Q: What does ML-r2SCAN+rVV10 give for a-HfO2-Al2O3-ZrO2 (molar ratio 78.6:15.6:5.8) (remark: a learned potential made the glass)?
A: The density is 8.0 g/cm³.

Task: estimate the ML-r2SCAN+rVV10 result for NaYZn2Te4 (space group P-3m1).
Answer: estimated energy band gap 1.2 eV

Q: What does ML-r2SCAN+rVV10 give for Na6InGaSn3P8 (space group C2/m)?
A: The electron effective mass m* is 0.3 m_e.

Q: What does an ML model of the bands' velocities (r2SCAN, with PBEsol's spin-orbit correction) give for TaMn (space group Cmmm)?
A: The r2SCAN plasma frequency is 4.6 eV.

Q: What does ML-r2SCAN with hybrid band edges give for gallium nitride with an a-ScO1.09N0.27 overlayer (remark: a learned potential made the glass; this method failed a lab check)?
A: The conduction band offset (barrier for electrons) is 1.3 eV.

Task: estimate the ML-r2SCAN with hybrid band edges result for InGaSb2 with an a-Si0.6Sr0.4O0.97N0.42 overlayer (remark: a learned potential made the glass; this method failed a lab check).
Answer: conduction band offset (barrier for electrons) 3.2 eV

Q: What does ML-DFT (r2SCAN) give for a TaCo3 contact on β-Ga2O3(100)?
A: The interface energy E_int is 1.4 J/m².

Task: estimate the ML-HSE06 + spin-orbit coupling result for the junction between In0.0625Al0.4375Ga0.5N and AlGaN (Al content 37.5%), coherently strained to (0001)-oriented GaN (remark: this method failed a lab check).
Answer: conduction-band offset (Al0.375Ga0.625N minus In0.0625Al0.4375Ga0.5N) 0.1 eV

Task: estimate the ML-PBE0 result for Na3Li3Ca4Nb2O12 (space group Fddd).
Answer: estimated energy band gap 6.0 eV

Task: estimate the ML-r2SCAN+rVV10 with HSE06 band edges result for Cr(110) on YF3(111) (β-YF3 structure).
Answer: φ_Bn 3.5 eV

Q: What does ML-DFT (r2SCAN) give for the (001) facet of V7W2Mo2 (space group C2/m)?
A: The surface formation energy is 3.1 J/m².

Task: estimate the ML-DFT (r2SCAN) result for amorphous Ni43Zr29Hf28 alloy (remark: a learned potential made the glass).
Answer: density 9.9 g/cm³

Q: What does ML-r2SCAN on a learned potential's paths give for migration of the La vacancy in lanthanum(III) oxide (space group P-3m1) (ion charge: 3, path: the easiest)?
A: The migration barrier E_m is 2.2 eV.

Task: estimate the ML-r2SCAN+rVV10 result for Zn5Se4S (space group I-4).
Answer: isotopically pure average lattice thermal conductivity at 300 K (r2SCAN, BTE) 17 W m⁻¹ K⁻¹

Task: estimate the ML-r2SCAN+rVV10 with HSE06 band edges result for cubic YMg(111) on a zircon-type hafnium silicate (100) substrate (remark: this method failed a lab check).
Answer: φ_Bn 1.7 eV

Task: estimate the ML-r2SCAN with hybrid band edges result for monolayer molybdenum disulfide with an a-Si0.7Nb0.3O2.15 overlayer (remark: a learned potential made the glass; this method failed a lab check).
Answer: conduction band offset (barrier for electrons) 1.3 eV

Q: What does ML-r2SCAN+U give for the (112) facet of Al3GaMo8O18 (space group I4/mmm) (from the bulk band edges)?
A: The valence band maximum below the vacuum level is 5.1 eV.

Q: What does ML-DFT (r2SCAN) give for the (001) facet of Zr4MnN2 (space group Cmcm)?
A: The surface formation energy is 2.0 J/m².

Q: What does ML-r2SCAN+rVV10 give for IrZnIn2 (space group P42/mnm) (temperature: 300)?
A: The isotopically pure average lattice thermal conductivity at 300 K (r2SCAN, BTE) is 4 W m⁻¹ K⁻¹.

Q: What does an ML model of a learned potential give for a-Se57Te29Si8As6?
A: The density is 4.5 g/cm³.

Q: What does ML-DFT (r2SCAN) give for SbTaO4 (space group P63/mmc)?
A: The ε_∞ is 5.2.

Task: estimate the ML-DFT (r2SCAN) result for Al7Ga24VN32 (space group P-43m).
Answer: bulk modulus B 199 GPa

Q: What does ML-hybrid DFT (HSE06) give for a-Te74As13S8Sb5 (remark: a learned potential made the glass)?
A: The estimated band gap E_g excluding band-tail states is 1.2 eV.

Q: What does ML-r2SCAN+rVV10 give for the (101) surface of LuSc3O6 (space group Ibca)?
A: The valence band maximum below the vacuum level is 5.8 eV.